Within ML-RPBE, a (131)-oriented surface of orthorhombic As4La3Th (space group Cmmm) is found to have a RPBE adsorption energy of H of 0.36 eV. Within ML-DFT-r2SCAN, the (103) surface of EuZr2AlP (space group P4/nmm) is found to have a r2SCAN-calculated sulfur adsorption energy ΔE_S of -3.51 eV. Within an ML model of the study of adsorption in HSE06 (starting from r2SCAN's structures), a (010)-oriented surface of orthorhombic GeMg5O13Te2 (space group Cmcm) is found to have an Ead of H using HSE06 of -0.39 eV. A (101)-oriented surface of tetragonal CMo2Si2Y (space group P4/mmm) was studied in an ML model of the study of adsorption in HSE06+D4 (starting from r2SCAN+rVV10's structures), where its hydrogen adsorption energy E_ads at the HSE06-D4 level equals -0.90 eV. The (010) surface of KTbPdS3 (space group Cmcm) was studied in ML-RPBE, where its CO adsorption energy (RPBE) equals -0.15 eV. A (10-14)-oriented surface of rhombohedral Ca8GaMg7Pt3 (space group R-3m) was studied in an ML model of the study of adsorption in HSE06+D4 (starting from r2SCAN's structures), where its E_ads of NH3 (HSE06+D4) equals -0.89 eV. Within ML-DFT-r2SCAN, the (001) surface of Zr3W (space group P21/m) is found to have a r2SCAN-calculated fluorine adsorption energy ΔE_F of -2.74 eV. Within ML-BEEF-vdW, on RPBE's structures, a (201)-oriented surface of tetragonal AlIr2Th2 (space group P4/mbm) is found to have an E_ads(H) from BEEF-vdW of -0.45 eV. A (001)-oriented surface of tetragonal FeHfZn (space group I4/mmm) was studied in an ML model of the study of adsorption in HSE06 (starting from r2SCAN+rVV10's structures), where its Ead of O using HSE06 equals -0.72 eV. The (112) surface of Ru4AlB4 (space group Immm) was studied in ML-RPBE, where its RPBE adsorption energy of N equals -0.53 eV. Within an ML model of the study of adsorption in HSE06+D4 (starting from r2SCAN+rVV10's structures), a (10-1)-oriented surface of triclinic Na4Se5Zn3 (space group P1) is found to have an oxygen adsorption energy E_ads at the HSE06-D4 level of 1.86 eV. Within ML-DFT-r2SCAN, a (20-1)-oriented surface of monoclinic Pu3Te4 (space group C2/m) is found to have a r2SCAN-calculated hydrogen adsorption energy ΔE_H of 0.18 eV.